Among its properties, GaN0.99S0.01 has an ML-estimated second-order elastic constant C33 of 410 GPa.
Among its properties, TlP$_{3}$Se$_{2}$O$_{12}$ has an ML-estimated modulus of compression of 38.4 gigapascals.
Among its properties, CdHgH$_{16}$Cl$_{4}$O$_{8}$ has an ML-estimated volume per atom of 11.8 Å³.
Among its properties, AlBSb2 has an ML-estimated modulus of compression of 77 gigapascals.
Among its properties, AsSbTe$_{3}$ has an ML-estimated lattice thermal conductivity of 0.8 W/mK.
Among its properties, Cd$_{0.07}$Zn$_{0.5}$S$_{0.93}$Se$_{0.5}$ has an ML-estimated band-gap energy of 2.09 electron-volts.
Among its properties, Sb$_{2}$S$_{4}$Pb has an ML-estimated band-gap energy of 1.52 electron-volts.
Among its properties, GeC has an ML-estimated indentation hardness of 20.1 GPa.